Values estimated by a neural network (not first-principles results).

SnSi2N4 [R-3m] was studied in ML-r2SCAN, where its optical dielectric constant calculated with r2SCAN equals 4.80. HfOS [P4/nmm, #129] was studied in ML-r2SCAN, where its m_e* equals 0.39 m_e. Within ML-r2SCAN+rVV10, In7AsP6 [R3] is found to have a shear modulus of 32.9 GPa. Np2FeO4 [I4/mmm] was studied in ML-r2SCAN, where its predicted E_gap equals 0.00 eV.